Task: estimate the ML-DFT-r2SCAN result for CuPtNpO6 (P-31c).
Answer: shear modulus 42.5 GPa

Task: estimate the ML-r²SCAN+rVV10 result for Zr2GeTe (P6_3/mmc).
Answer: shear modulus 63 GPa